Estimated by a model fitted to DFT

Crystal & Space group & System & Functional & Remark & Result \\
\hline
wurtzite AlN & P63mc & I_N-P_N pair & estimated HSE06 & shallow levels aren't counted & ε(+2/0) − E_V 4.36 eV \\
3C-SiC & F-43m & nearest-neighbour configuration of an extra Cl atom between lattice sites and the P_Si substitutional defect & surrogate HSE06 & - & binding energy (positive if they attract) (P_Si(+1) + Cl_i(-1) → P_Si–Cl_i(0)) 0.64 eV \\